Values estimated by a neural network (not calculations):

ML-r2SCAN with HSE06 band edges predicts that a Zn vacancy in CdZn₇Se₈ (F4̄3m) (under the most favorable growth conditions for the defect) (remark: further charges may be stable) has a defect formation energy at mid-gap of 1.10 eV.

ML-r2SCAN with HSE06 band edges predicts that Al on the Si site in SiS₂ (I4̄2d) (under the most favorable growth conditions for the defect) (remark: further charges may be stable) has a defect formation energy at mid-gap of -0.01 eV.

ML-r2SCAN with HSE06 band edges predicts that Ho on Ca's site in BaCa(CO3)2 (P321) (in the growth that favours it most) (remark: further charges may be stable) has a defect formation energy at mid-gap of 0.29 eV.

ML-r2SCAN with HSE06 band edges predicts that a Se vacancy in CaZnSe₂ (P4̄m2) (under the most favorable growth conditions for the defect) (remark: further charges may be stable) has a defect formation energy at mid-gap of 1.53 eV.

ML-r2SCAN with HSE06 band edges gives interstitial Ca in RbCa2(HAsO4)(AsO4) (P-1) (in the growth that favours it most) (remark: further charges may be stable) a defect formation energy at mid-gap of 2.92 eV.

ML-r2SCAN with HSE06 band edges predicts that a H interstitial in MgTiO₃ (R3c) (under the most favorable growth conditions for the defect) (remark: further charges may be stable) has a defect formation energy at mid-gap of 0.34 eV.

ML-r2SCAN with HSE06 band edges gives Al on Sr's site in SrAl2O4 (P21/c) (in the growth that favours it most) (remark: further charges may be stable) a defect formation energy at mid-gap of 1.66 eV.

ML-r2SCAN+rVV10 with HSE06 band edges predicts that a Te vacancy in CaScInTeSe₆ (C2) (under the most favorable growth conditions for the defect) (remark: further charges may be stable) has a defect formation energy at mid-gap of 1.16 eV.

ML-r2SCAN+rVV10 with HSE06 band edges predicts that W vacancy in W3MoS8 (P-6m2) (in the growth that favours it most) (remark: further charges may be stable) has a defect formation energy at mid-gap of 3.90 eV.

an ML model of the study of a defect (r2SCAN, against HSE06's band edges, with one trapped carrier's self-interaction removed) gives Cu on Mg's site in Mg2Si2As3P (C2) (remark: further charges may be stable) a defect formation enthalpy at mid-gap E_F under the growth conditions most favourable to the defect of 0.59 eV.

ML-r2SCAN+rVV10 with HSE06 band edges gives Ga on the Mg site in Mg₄Te₃Se (P4̄3m) (under the most favorable growth conditions for the defect) (remark: further charges may be stable) a defect formation energy at mid-gap of 0.34 eV.

ML-r2SCAN with HSE06 band edges gives N on the O site in Ba₂CuZnO₄ (P4/mmm) (under the most favorable growth conditions for the defect) (remark: further charges may be stable) a defect formation energy at mid-gap of 3.25 eV.

an ML model of the study of a defect (r2SCAN, against HSE06's band edges) gives interstitial Mg in BaCaSi (Pnma) (remark: further charges may be stable) a defect formation enthalpy at mid-gap E_F under the growth conditions most favourable to the defect of 1.21 eV.

ML-r2SCAN with HSE06 band edges gives Ac on the Ca site in CaZn₂As₂ (P3̄m1) (under the most favorable growth conditions for the defect) (remark: further charges may be stable) a defect formation energy at mid-gap of 0.53 eV.

ML-r2SCAN with HSE06 band edges predicts that N on the Se site in Cu₂HgSiSe₃S (Cm) (under the most favorable growth conditions for the defect) (remark: further charges may be stable) has a defect formation energy at mid-gap of 2.97 eV.

ML-r2SCAN with HSE06 band edges predicts that interstitial P in Ca4Cd2P3N3O9 (P21/m) (in the growth that favours it most) (remark: further charges may be stable) has a defect formation energy at mid-gap of 6.40 eV.

ML-r2SCAN+rVV10 with HSE06 band edges predicts that Al on the Sb site in Cs₈Na₃Pa₂Sb₇ (Pmmm) (under the most favorable growth conditions for the defect) (remark: further charges may be stable) has a defect formation energy at mid-gap of 1.81 eV.

ML-r2SCAN+rVV10 with HSE06 band edges predicts that O on the Br site in Mg₂BrCl₃ (R3̄m) (under the most favorable growth conditions for the defect) (remark: further charges may be stable) has a defect formation energy at mid-gap of 1.52 eV.

ML-r2SCAN+rVV10 with HSE06 band edges predicts that antisite Be on the Zn sublattice in BeZn₃Se₄ (P4̄m2) (under the most favorable growth conditions for the defect) (remark: further charges may be stable) has a defect formation energy at mid-gap of 0.01 eV.

ML-r2SCAN+rVV10 with HSE06 band edges predicts that a Mg vacancy in Mg₃ZnS₄ (Pmn2₁) (under the most favorable growth conditions for the defect) (remark: further charges may be stable) has a defect formation energy at mid-gap of 1.79 eV.

ML-r2SCAN with HSE06 band edges predicts that a Ge vacancy in GeO₂ (P4₂/mnm) (under the most favorable growth conditions for the defect) (remark: further charges may be stable) has a defect formation energy at mid-gap of 8.26 eV.

an ML model of the study of a defect (r2SCAN+rVV10, against HSE06's band edges, with one trapped carrier's self-interaction removed) predicts that N on Te's site in Te7O6Cl30 (R-3) (remark: further charges may be stable) has a defect formation enthalpy at mid-gap E_F under the growth conditions most favourable to the defect of 3.76 eV.

an ML model of the study of a defect (r2SCAN, against HSE06's band edges) predicts that Cl on the S site in AgZn₃GaS₅ (P1) (remark: further charges may be stable) has a defect formation enthalpy at mid-gap E_F under the growth conditions most favourable to the defect of 0.70 eV.

ML-r2SCAN with HSE06 band edges predicts that N on the O site in ScAsO₄ (I4₁/amd) (under the most favorable growth conditions for the defect) (remark: further charges may be stable) has a defect formation energy at mid-gap of 3.50 eV.